## Cd₀.₅Zn₀.₅Se–GaSb heterointerface on a (001) InP substrate
ML-HSE06 with spin–orbit coupling results
remark: this method failed a lab check
valence band discontinuity ΔE_v (positive if higher in the first layer): -1.68 eV